Approximate values from a learned model (not first-principles results)

compound & space group & system & method & result \\
\hline
Ca3Lu2MoFe4C10 & Amm2 & - & ML-GGA-PBEsol & net magnetization 0.019 T \\
intermetallic MgZnInGa₆ & Immm & - & ML-r²SCAN & (ρλ)_max (worst transport axis) 15.7 ×10⁻¹⁶ Ω m² \\
Y4AuO3 & Cmmm & - & ML-r²SCAN & lowest principal unscreened plasma frequency 2.44 eV \\
CuAlW2N4 & Pnnm & - & ML-r²SCAN shifted to the HSE06 gap & refractive index n in the crystallographic c direction at λ = 589 nm 3.58 \\
Si₃H₃NOS₂ & P2₁/c & - & ML-r²SCAN+rVV10 shifted to the HSE06 gap & direct absorption edge (α = 1 μm⁻¹) 5.39 eV \\
intermetallic Au₂Fe₂Ga₃ & Cmcm & - & ML-r²SCAN & CIE 1976 lightness 80.3 \\
Tl₂Ta₃NbO₁₁ (thallium tantalum niobium oxide) & C2/c & - & ML-r²SCAN shifted to the HSE06 gap & direct absorption edge (α = 10 μm⁻¹) 4.30 eV \\
HgₓMg₁₋ₓTe (x = 0.375)/InSb interface, pseudomorphic on Hg₀.₃₁₂₅Mg₀.₆₈₇₅Te(001) & - & - & ML-HSE06 + spin-orbit coupling & estimated band gap of InSb 0.100 eV \\
Rb₃Ba₃Cd₆As₃P₄ & I4₁md & - & ML-r²SCAN+rVV10 & stiffness matrix element C11 85 GPa \\
SrBaAl4 & F-43m & - & ML-r²SCAN & bare Drude plasma energy 4.93 eV \\
BaCa₆O(AsO₄)₄ & R3̄m & - & ML-HSE06 & refraction index 1.72 \\
ScGeAsO6 & R-3 & - & ML-r²SCAN & hole Fröhlich coupling constant 4.4 \\
KAsF6 & R-3 & (14-50) surface, from the bulk band edges & ML-HSE06 & electron affinity 3.12 eV \\
Li20I15Br2Cl3 & Cmm2 & - & ML-r²SCAN+rVV10 shifted to the HSE06 gap & Δn(589 nm) 0.0062 \\
intermetallic Sr₈Ag & I4/mmm & - & ML-r²SCAN & imaginary permittivity ε″ at 633 nm 5.7 \\
C₁₄H₁₀Br₂NiO₄Mo₄ & P1̄ & - & ML-r²SCAN + spin-orbit coupling & spin-splitting coefficient α_VB 0.0000 eV Å \\